# Learned estimates of DFT results for materials that may not exist

Y2C contact on β-Ga2O3(001)
functional: ML-DFT-r2SCAN
interfacial energy σ: -5.72 J/m²